Surrogate-model predictions

Ce (111)/OsB2 (110) was studied in surrogate r2SCAN+rVV10 (remark: this method has passed no lab check, and failed one on pairs that react), where its work of interfacial separation per unit area equals 3.73 J/m^2.

PtSn (10-10) [P6_3/mmc] with a Pt2Si (112) [I4/mmm] overlayer was studied in surrogate r2SCAN+rVV10, where its interface separation energy equals 2.42 J/m^2.

Within surrogate r2SCAN+rVV10, KBiS2 (11-20) [R-3m] with a Ru (0001) [P6_3/mmc] overlayer (remark: this method failed a lab check: work of separation) is found to have an interface separation energy of 1.91 J/m^2.

Within surrogate r2SCAN+rVV10, CdS (10-10) [P6_3mc] with a Cs2Se3 (110) [Cmc2_1] overlayer is found to have an interface separation energy of 0.47 J/m^2.

Fm-3m Ca(111) on P63/mmc AlTi4N3(0001) was studied in surrogate r2SCAN+rVV10, where its interface separation energy equals 2.29 J/m^2.

Within surrogate r2SCAN+rVV10, Cu(111) on O-ended PdCoO2(0001) (delafossite structure) (remark: this method has passed no lab check, and failed one on pairs that react) is found to have a work of interfacial separation per unit area of 3.05 J/m^2.

Within surrogate r2SCAN+rVV10, Cr3C (001) [Pnma] with a VN (100) [Fm-3m] overlayer is found to have an interface separation energy of 4.02 J/m^2.

La2TiO5 (001) [Pnma] with a FeCo (110) [Pm-3m] overlayer was studied in surrogate r2SCAN+rVV10 (remark: this method failed a lab check: work of separation), where its interface separation energy equals 1.48 J/m^2.